{"formula": "BaLaB2Pd10Pt7", "sg": "Cmm2", "xc": "ML-r2SCAN", "√⟨v_F²⟩ [×10⁵ m/s]": 2.9}
{"formula": "tetragonal Sc₂PdGa₇", "sg": "P-4m2", "xc": "ML-r2SCAN", "√⟨v_F²⟩ [×10⁵ m/s]": 5.8}
{"formula": "orthorhombic Ba₃La₄Ni₃Ge₁₀", "sg": "Ibam", "xc": "ML-r2SCAN", "√⟨v_F²⟩ [×10⁵ m/s]": 2.8}
{"formula": "tetragonal ScMgIrPd", "sg": "P4mm", "xc": "ML-r2SCAN", "√⟨v_F²⟩ [×10⁵ m/s]": 5.6}
{"formula": "orthorhombic Ca₁₂Ni₅Sn", "sg": "Immm", "xc": "ML-r2SCAN", "√⟨v_F²⟩ [×10⁵ m/s]": 2.7}
{"formula": "hexagonal Y₃GaN₂", "sg": "P6₃/mmc", "xc": "ML-r2SCAN", "√⟨v_F²⟩ [×10⁵ m/s]": 5.5}
{"formula": "hexagonal Mg₃AgSnAu", "sg": "P6₃/m", "xc": "ML-r2SCAN", "√⟨v_F²⟩ [×10⁵ m/s]": 9}
{"formula": "orthorhombic La₂MnAs", "sg": "Amm2", "xc": "ML-r2SCAN", "√⟨v_F²⟩ [×10⁵ m/s]": 2.5}